# ML estimates for real and hypothetical materials (not calculations)

La9AlZn17Au12 (Pmm2) was studied in ML-r2SCAN (remark: without LO-TO splitting), where its highest optical phonon frequency at Γ equals 216 cm-1. Within ML-HSE06 + spin-orbit coupling, Zn0.3125Mg0.6875S/Al0.4375Ga0.5625As on Zn0.8125Cd0.1875S(110) (remark: this method failed a lab check) is found to have a valence band offset (first layer relative to the second layer) of -2.22 eV. Within ML-r2SCAN+rVV10, amorphous Ta0.59W0.41O2.705 (remark: a learned potential made the glass) is found to have a Young modulus of 60 GPa. Within ML-r2SCAN+rVV10 with HSE06 band edges, Cu2ZnGeTe4(001) grown on cubic CdS(110) is found to have a valence band offset (film relative to the substrate) of 1.49 eV. Cs4MnCl6 (I-43m) was studied in ML-r2SCAN+U+rVV10 and HSE06, where its εs equals 5.44. Within an ML model of a learned potential, amorphous Ga23Ge24Te53 is found to have a mass per unit volume of 5.18 g cm⁻³. Phosphorus dissolved at low concentration in fcc nickel was studied in ML-r2SCAN, where its solution energy referenced to the solute's elemental chemical potential equals -0.93 eV. An As_{Se} center in ordered SiSe0.5S1.5 (Cm) was studied in ML-r2SCAN+rVV10 with HSE06 band edges (remark: further charges may be stable), where its E(+/0) - E_VBM equals 0.60 eV.